Machine-learning estimates, not calculations

{"formula": "3C-SiC", "sg": "F-43m", "case": "Ti occupying one C site as a nearest neighbour of substitutional Sc on the Si site", "xc": "ML-estimated HSE06", "binding energy for Sc_Si(-1) + Ti_C(+2) → Sc_Si–Ti_C(+1) [eV]": 1.85}
{"formula": "wurtzite GaN", "sg": "P63mc", "case": "Cd_Ga-Ni_i complex", "xc": "estimated HSE06", "binding energy (positive if they attract) (between neutral defects) [eV]": 2.26}
{"formula": "monoclinic HfO2", "sg": "P21/c", "case": "W_Hf substitution beside an I_O substitution", "xc": "surrogate HSE06", "binding energy of the neutral pair [eV]": 1.7}
{"formula": "Si", "sg": "Fd-3m", "case": "Ni migration by the interstitial mechanism, diamond-cubic, charge +2", "xc": "surrogate r2SCAN", "energy barrier for diffusion (excluding formation) [eV]": 0.65}